Machine-learning estimates, not calculations

## monoclinic HfO2, As on O's site next to Na on Hf's site
estimated HSE06 results
binding energy (positive if they attract) (between neutral defects): 6.07 eV

## SiC in F-43m, Cr on interstitial sites [+2], 3C
estimated r2SCAN results
migration barrier: 3.23 eV

## wurtzite GaN in P63mc, Ca on Ga's site next to interstitial N
ML-predicted HSE06 results
reaction energy gain for Ca_Ga(-1) + N_i(0) → Ca_Ga–N_i(-1): 0.42 eV